Compound & Symmetry & Case & Theory & Remark & Trap level E$_{t}$ − E$_{v}$ (+1/0) [eV] \\
\hline
Ir2Se3 & P21/c & Se on Ir's site & ML-HSE06 & further charges may be stable & 0.6 \\
cubic BP & F$\bar{4}$3m & N on the B site (N$_{B}$) & ML-HSE06 & further charges may be stable & 1.0 \\
tetragonal ScVO$_{4}$ & I4$_{1}$/a & Hf on the Sc site (Hf$_{Sc}$) & ML-HSE06 & further charges may be stable & 3.1 \\
orthorhombic Ta$_{2}$Ni$_{3}$S$_{8}$ & Pbam & Cr on the Ta site (Cr$_{Ta}$) & ML-HSE06 & further charges may be stable & 0.0 \\
monoclinic Ag$_{2}$HgSnS$_{4}$ & Pc & F on the S site (F$_{S}$) & ML-r2SCAN with HSE06 band edges & further charges may be stable & 1.2 \\
monoclinic Zn$_{3}$Cu$_{4}$Sb$_{6}$S$_{12}$O$_{6}$ & C2 & Ba on the Zn site (Ba$_{Zn}$) & ML-r2SCAN with HSE06 band edges & further charges may be stable & 0.3 \\
cubic antiperovskite Ca$_{3}$SiO & - & H interstitial (H$_{i}$) & ML-r2SCAN with HSE06 band edges & further charges may be stable & 0.4 \\
tetragonal SrCuSF & P4/nmm & antisite Sr on the Cu sublattice (Sr$_{Cu}$) & ML-DD-RSH-CAM & further charges may be stable & 3.3 \\